Properties predicted by machine learning for known or invented materials:

Calculations on the Sr3Pd3Ga2(012) surface in Pnma with ML-DFT-r2SCAN yield a work function of 2.7 eV.
With ML-DFT-PBEsol, we obtain for the ordered Zr0.5Ti2.5N2(111) surface in P-1 a work function of 3.3 eV.